Estimated by a model fitted to DFT

| crystal | case | functional | remark | result |
|---|---|---|---|---|
| monoclinic HfO2 | defect pair of N in an interstitial position and Cr in an interstitial position | estimated HSE06 hybrid DFT | shallow levels aren't counted | transition level below conduction band (-2/-3) 1.07 eV |
| monoclinic Ga2O3 | defect pair of an I dopant on an O site and a Ge dopant on a Ga site | ML-predicted HSE06 hybrid DFT | shallow levels aren't counted | transition level below conduction band (+4/+3) 4 eV |